Estimates, from a fitted model

Each compound, then its ML-estimated highest phonon frequency [cm⁻¹]
NdRh3(BO3)4 1278
Gd$_{3}$H$_{3}$RuSe$_{5}$ 1027
BaMn2WO6 810
Ti$_{0.29}$Si$_{0.71}$N 898
W$_{9}$O$_{26}$ 1020
Ge$_{0.53}$Sn$_{0.47}$ 246
Ca1.7Tm2.3Bi3 180
KCaB$_{5}$O$_{9}$ 1508
CaCdF$_{4}$ 374
CuSb(PSe$_{3}$)$_{2}$ 452
Bi$_{4}$Os$_{6}$O$_{19}$ 719
Ba$_{2}$Sb$_{3}$P$_{5}$O$_{19}$ 1134
LiPrEuH$_{2}$S$_{2}$ 860
GdTeAgGa$_{2}$Se$_{6}$ 272
La$_{2}$CuHfTe$_{6}$ 184
Cs3MnH5 1081
Ba2CoSeO6 768
Ba$_{0.95}$In$_{0.05}$Mo$_{1.84}$As$_{2}$ 283
HgRh$_{2}$S$_{4}$ 386
Ba$_{3}$Al$_{2}$O$_{5}$I$_{2}$ 871
KCr(SiO$_{3}$)$_{2}$ 1050
V$_{3}$Cu$_{2}$TeS$_{15}$P$_{3}$ 614
K3TeS3Cl 400
Zn$_{0.65}$Cd$_{0.35}$S 336
Cu2SeCl6 345
SrMnS$_{6}$Ru (P312) 425
Ag$_{2}$Co(WO$_{4}$)$_{2}$ 894
RbKNiC2 (P-3m1) 1733
K$_{3}$Pd$_{2}$I$_{9}$ 205
Ti0.95Al0.05 275
MoSi 449
Ba$_{3}$P$_{0.4}$As$_{1.6}$O$_{8}$ 959